Calculated results with some random noise added

wurtzite AlN in P63mc, Y on Al's site next to a vacancy of Al by approximate HSE06 (remark: Y_Al–v_Al(+1) can rearrange into a lower defect; Y_Al–v_Al can rearrange into a lower defect; the host may rearrange around Y_Al–v_Al(+1)) => ε(1+/0) − Ev 1.06 eV
wurtzite GaN in P6_3mc, sulfur–hydrogen defect pair (S_N–H_i) by approximate HSE06 => ε(2+/0) − Ev 2.37 eV
hexagonal La2O3 in P-3m1, N on O's site next to Sr on La's site by approximate HSE06 (remark: the host may rearrange around N_O–Sr_La(+2)) => ε(3+/2+) − Ev 1.78 eV
C-type Y2O3, substitutional chlorine impurity at the oxygen site (ClO) by approximate HSE06 => ε(1+/0) − Ev 5.08 eV
monoclinic InGaZnO4 in P2/m, tin–hydrogen defect pair (Sn_In–H_i), alloy in an ordered configuration by approximate HSE06 (remark: at or just beyond a band edge in HSE06) => ε(2+/0) − Ev 3.26 eV
bromellite (BeO), missing beryllium atom (VBe) by approximate HSE06 => ε(1−/2−) − Ev 2.65 eV
orthorhombic Si2N2O in Cmc2_1, nitrogen–silicon divacancy (VN–VSi) by approximate HSE06 (remark: v_N–v_Si(-1) can rearrange into a lower defect; v_N–v_Si(-2) can rearrange into a lower defect; v_N–v_Si can rearrange into a lower defect) => ε(1−/2−) − Ev 3.32 eV
monoclinic ZrO2 in P21/c, Al on Zr's site next to F on O's site by approximate HSE06 => ε(1+/0) − Ev 0.48 eV
diamond (C), boron–sulfur defect pair (BC–SC) by approximate HSE06 => ε(1+/0) − Ev 4.27 eV
low quartz (SiO2), arsenic–carbon defect pair (AsSi–CO) by approximate HSE06 (remark: As_Si–C_O(+4) may not be converged; As_Si–C_O can rearrange into a lower defect; the host may rearrange around As_Si–C_O(+2); the host may rearrange around As_Si–C_O(+4)) => ε(4+/2+) − Ev 0.15 eV
monoclinic HfO2 in P2_1/c, substitutional lutetium impurity at the hafnium site (LuHf) by approximate HSE06 => acceptor ionization energy (0/1−) 0.21 eV
corundum (Al2O3), calcium–gallium defect pair (CaAl–GaAl) by approximate HSE06 (remark: some electrons of Ca_Al–Ga_Al(-3) may be the host's own) => ε(1−/3−) − Ev 7.89 eV
rocksalt MgO, boron–gallium defect pair (BMg–GaMg) by approximate HSE06 => ε(2+/0) − Ev 5.08 eV
rhombohedral LaAlO3, vacancy–hydrogen defect pair (v_La–H_i) by approximate HSE06 (remark: the host may rearrange around v_La–H_i(+2); a lower state of v_La–H_i(+2) may be missing; the host may rearrange around v_La–H_i(+1)) => ε(2+/1+) − Ev 0.1 eV
wurtzite ZnO, gallium–hydrogen defect pair (Ga_Zn–H_i) by approximate HSE06 (remark: at or just beyond a band edge in HSE06) => ε(2+/0) − Ev 2.8 eV
β-Ga2O3, sulfur–hydrogen defect pair (S_O–H_i) by approximate HSE06 => ε(3+/1+) − Ev 1.21 eV
ZrSiO4 in I41/amd, P on Si's site next to P on Si's site by approximate HSE06 => ε(0/2−) − Ev 5.34 eV
ZB GaAs, beryllium–gallium defect pair (BeGa–GaAs) by approximate HSE06 => ε(1−/2−) − Ev 0.68 eV
diamond-cubic Ge in Fd-3m, gallium–nitrogen defect pair (GaGe–NGe) by approximate HSE06 => acceptor ionization energy (0/1−) 0.08 eV
4H-SiC in P6_3mc, arsenic–carbon defect pair (AsSi–CSi) by approximate HSE06 (remark: at or just beyond a band edge in HSE06) => ε(1+/1−) − Ev 3.83 eV
beta-Si3N4 in P6_3/m, phosphorus–oxygen defect pair (P_Si–O_i) by approximate HSE06 (remark: the host may rearrange around P_Si–O_i(-3)) => ε(1−/3−) − Ev 5.14 eV
rutile SnO2, substitutional carbon impurity at the oxygen site (CO) by approximate HSE06 (remark: C_O(+4) may not be converged; the host may rearrange around C_O(+4)) => ε(4+/2+) − Ev 1.68 eV
cubic In2O3, zinc–zinc defect pair (ZnIn–ZnIn) by approximate HSE06 (remark: the host may rearrange around Zn_In–Zn_In(+2); the host may rearrange around Zn_In–Zn_In(+1)) => ε(2+/1+) − Ev 0.25 eV
2H-WSe2 in P6_3/mmc, tantalum–vacancy defect pair (TaW–VW) by approximate HSE06 => acceptor ionization energy (0/1−) 0.57 eV
alpha-quartz GeO2 in P3121, N on O's site next to Y on Ge's site by approximate HSE06 (remark: N_O–Y_Ge can rearrange into a lower defect; the host may rearrange around N_O–Y_Ge(+1); the host may rearrange around N_O–Y_Ge(+2)) => ε(2+/1+) − Ev 1.08 eV
diamond cubic Si, substitutional silver (AgSi) by approximate HSE06 => acceptor ionization energy (0/1−) 0.79 eV
tetragonal HfSiO4 in I4_1/amd, fluorine–lanthanum defect pair (FO–LaHf) by approximate HSE06 => ε(1+/0) − Ev 0.52 eV
h-BN in P63/mmc, Al on B's site next to Mg on B's site by approximate HSE06 (remark: Al_B–Mg_B(0) has rearranged away from the named sites; Al_B–Mg_B(-1) is lower with its parts further apart) => acceptor ionization energy (0/1−) 1.77 eV
monoclinic HfZrO4 in Pc, aluminum–tantalum defect pair (AlHf–TaHf), alloy in an ordered configuration by approximate HSE06 => ε(1−/2−) − Ev 5.32 eV
2H-MoS2 in P6_3/mmc, nitrogen–titanium defect pair (NS–TiMo) by approximate HSE06 => ε(1−/2−) − Ev 0.82 eV